Output of a DFT surrogate for known or invented materials (not simulated directly):

1. In₀.₆₂₅Al₀.₃₇₅As₀.₀₆₂₅P₀.₉₃₇₅–GaSb₀.₁₂₅As₀.₈₇₅ heterointerface, strained to In₀.₆₂₅Al₀.₃₇₅As (001): ML-HSE06 + spin-orbit coupling (remark: this method failed a lab check) Ev(In₀.₆₂₅Al₀.₃₇₅As₀.₀₆₂₅P₀.₉₃₇₅) - Ev(GaAs₀.₈₇₅Sb₀.₁₂₅) -0.72 eV
2. In₈Te₆Se₇S₈ [#161]: ML-HSE06 high-frequency dielectric constant 8.4
3. TaRu₂Ge [#225]: ML-r2SCAN predicted band gap Eg 0.00 eV
4. Ge–Ti–La–O glass (19.3 at.% Ge, 11.5 at.% Ti, 3 at.% La and 66.2 at.% O): ML-r2SCAN (remark: a learned potential made the glass) static dielectric constant 12.3
5. InRuMo [#69], (101) slab: ML-r2SCAN electron work function 4.44 eV
6. LaTe2 [P4/nmm]: ML-PBEsol + spin-orbit coupling electron-phonon resistivity at 300 K 28.6 uOhm cm
7. Sb₈Te₂Se₅S₅ [#31], (120) slab, from the bulk band edges: ML-HSE06 valence band maximum below the vacuum level 5.60 eV
8. Fe₆MoB₅ [#71]: ML-r2SCAN bulk elastic modulus 237 GPa
9. Nb(100) [Im3̄m]/SnS₂(0001) [P3̄m1]: ML-r2SCAN+rVV10 with HSE06 band edges (remark: this method failed a lab check) electron barrier height 0.63 eV
10. Co₂Y₂Se₅ [#8], V_Y× defect, Y-rich conditions: ML-r2SCAN+rVV10 E_form 6.42 eV
11. ZnAuAg₄ [#38]: ML-r2SCAN ωp 7.82 eV
12. PdRbPSe₄ [#140]: ML-r2SCAN+rVV10 (remark: without LO-TO splitting) maximum zone-center phonon frequency (no LO-TO splitting) 471 1/cm